monoclinic V₂O₅(001)/triclinic HfZrO₄(001) [baddeleyite (001)] by ML-r2SCAN+rVV10 with HSE06 band edges → conduction band lineup (film measured from the substrate) -4.03 eV
cubic Si(111)/cubic CsHgF₃(100) by ML-r2SCAN+rVV10 with HSE06 band edges → conduction band lineup (film measured from the substrate) 0.39 eV
rhombohedral AlF₃(101̄4)/hexagonal Si₃N₄(0001), fit 2 by ML-r2SCAN+rVV10 with HSE06 band edges → conduction band lineup (film measured from the substrate) -0.52 eV
orthorhombic Cu₂MgSiS₄(010)/cubic MgO(100) by ML-r2SCAN+rVV10 with HSE06 band edges → conduction band lineup (film measured from the substrate) -3.27 eV
tetragonal BaS₃(100)/tetragonal Cu₂ZnSiTe₄(001) by ML-r2SCAN+rVV10 with HSE06 band edges → conduction band lineup (film measured from the substrate) 0.10 eV
tetragonal AgGaS₂(101)/hexagonal LaSeF(101̄2) by ML-r2SCAN+rVV10 with HSE06 band edges → conduction band lineup (film measured from the substrate) -0.07 eV
cubic MgO(100)/cubic ZrOS(100), fit 2 by ML-r2SCAN+rVV10 with HSE06 band edges → conduction band lineup (film measured from the substrate) 1.75 eV
tetragonal CuAlSe₂(101)/tetragonal CdSnAs₂(110) by ML-r2SCAN+rVV10 with HSE06 band edges → conduction band lineup (film measured from the substrate) 1.58 eV
Pnma YScO3(001) on R-3m MgAl2Se4(0001) by ML-r2SCAN+rVV10 with HSE06 band edges → conduction band lineup (film measured from the substrate) 3.47 eV
cubic PbSe(111)/orthorhombic ZnGeN₂(010) by ML-r2SCAN+rVV10 with HSE06 band edges → conduction band lineup (film measured from the substrate) -1.26 eV
orthorhombic LiC(011)/tetragonal HgCdTe₂(100) [zincblende (110)] by ML-r2SCAN+rVV10 with HSE06 band edges → conduction band lineup (film measured from the substrate) 1.97 eV
cubic Lu₂O₃(110)/cubic BaSnO₃(100) by ML-r2SCAN+rVV10 with HSE06 band edges → conduction band lineup (film measured from the substrate) 3.24 eV
rhombohedral In₆WO₁₂(0001)/orthorhombic NdGaO₃(110) by ML-r2SCAN+rVV10 with HSE06 band edges (remark: 4f levels left out) → conduction band lineup (film measured from the substrate) -2.17 eV
rhombohedral KLaTe₂(0001)/orthorhombic ThS₂(001), fit 2 by ML-r2SCAN+rVV10 with HSE06 band edges → conduction band lineup (film measured from the substrate) 0.76 eV
cubic PbTe(100)/cubic NbRuSb(100) by ML-r2SCAN+rVV10 with HSE06 band edges → conduction band lineup (film measured from the substrate) -0.60 eV
cubic SiGe(110)/hexagonal YCuO₂(101̄0) by ML-r2SCAN+rVV10 with HSE06 band edges → conduction band lineup (film measured from the substrate) -0.96 eV